Task: estimate the ML-HSE06+SOC result for the AlP0.875Sb0.125/In0.5625Al0.3125Ga0.125As interface on InP(001) (remark: this method failed a lab check).
Answer: Ec(In0.5625Al0.3125Ga0.125As) - Ec(AlP0.875Sb0.125) 0.0 eV

Task: estimate the ML-HSE06 result for magnesium scandium gallium oxide (MgScGaO4) in No. 74.
Answer: high-frequency dielectric constant ε∞ 3.5

Task: estimate the ML-r²SCAN result for C4H6N4O7 in P-1 (at 300 K).
Answer: isotope-pure lattice thermal conductivity (LTC) 1.4 W/m-K

Task: estimate the ML-r2SCAN with hybrid band edges result for Si0.8Sc0.2O1.16N0.5 deposited on GaN (remark: a learned potential made the glass; this method failed a lab check).
Answer: CBO (Si0.8Sc0.2O1.16N0.5 relative to GaN) 3.0 eV

Q: What does ML-r2SCAN+rVV10 give for amorphous Si-Hf-O-N (cation ratio Si:Hf = 75:25, N/(N+O) = 0.47) (remark: a learned potential made the glass)?
A: The Young's modulus is 145 GPa.

Q: What does ML-r2SCAN+rVV10 with HSE06 band edges give for CuZn (110) on a Hf-terminated orthorhombic perovskite-type SrHfO3 (010) substrate?
A: The n-type barrier height is 2.6 eV.

Q: What does ML-r2SCAN+U give for CoTi(BO3)2 in R-3?
A: The effective hole mass is 5 mₑ.

Task: estimate the ML model of a dielectric-dependent hybrid+SOC result for Ba0.5Pb0.5HfO3/Sr0.5Pb0.5Hf0.75Sn0.25O3 on Ba0.5Pb0.5SnO3(001) (remark: this method failed a lab check).
Answer: Ev(Ba0.5Pb0.5HfO3) - Ev(Sr0.5Pb0.5Hf0.75Sn0.25O3) -0.1 eV

Q: What does ML-r2SCAN on a learned potential's paths give for Pt hopping between interstitial positions in Pt in No. 225 (path: the easiest)?
A: The diffusion energy barrier is 0.7 eV.

Task: estimate the ML-r2SCAN+rVV10 result for Fd-3m YPt2(100) on P63/mmc Tc(0001), fit 2 (remark: this method failed a lab check).
Answer: W_sep 3.6 J/m^2

Q: What does ML-r2SCAN+rVV10 with HSE06 band edges give for P63/mcm Ti5Si3(0001) on Pnma BaSi2O5(100), fit 2 (remark: this method failed a lab check)?
A: The n-type barrier height is 0.8 eV.

Task: estimate the ML-r²SCAN result for the (001) face of KPd2 intermetallic in No. 63.
Answer: electron work function 2.6 eV

Q: What does ML-r2SCAN and HSE06 give for BaSc2Si3O10 in No. 11?
A: The static k value is 11.

Task: estimate the ML-r2SCAN+rVV10 result for amorphous Hf0.42Si0.31Nb0.27Ox (remark: a learned potential made the glass).
Answer: Young's modulus 89 GPa

Task: estimate the ML-r²SCAN result for CoZn4Ga2 in Cmmm.
Answer: estimated energy gap 0.0 eV

Task: estimate the ML-r2SCAN+rVV10 with HSE06 band edges result for the P63/mmc K3P (0001)/P63mc CdS (10-10) heterojunction.
Answer: Ev(K3P) - Ev(CdS) 1.8 eV

Q: What does ML-r2SCAN+rVV10 with HSE06 band edges give for N on S's site in PdS2 in P-3m1 (remark: further charges may be stable)?
A: The (-1/0) CTL above the VBM is 0.4 eV.

Q: What does ML-r2SCAN+U give for copper iron oxide (Cu8Fe2O7) in No. 5 (temperature: 300 K)?
A: The isotope-pure lattice thermal conductivity (LTC) is 2.9 W/m-K.

Q: What does ML-r2SCAN with HSE06 band edges give for Cl(O) in tri-α-PbO2-type ZnTa2O6 (in the growth regime where the defect forms most readily) (remark: further charges may be stable)?
A: The formation energy ΔEf with the Fermi level at the center of the bandgap is 0.6 eV.

Q: What does ML-r²SCAN give for Cs3SrCu4SbTe3S9(10-11) in No. 160?
A: The surface energy is 0.2 J/m^2.

Q: What does ML-HSE06 give for scandium platinum oxide (Sc2Pt2O7) in No. 6?
A: The estimated energy gap is 3.0 eV.

Task: estimate the ML-r2SCAN+rVV10 result for Cs4HfZrGe4O12 in No. 5.
Answer: effective hole mass 1.9 mₑ

Task: estimate the ML-r2SCAN+rVV10 result for Ru (0001) on an Al-terminated 211 MAX-type Nb2AlC (0001) substrate (remark: this method failed a lab check).
Answer: W_sep 4.9 J/m^2

Task: estimate the ML-HSE06 result for Sr2Al4PoTe7 in P-1.
Answer: estimated energy gap 2.3 eV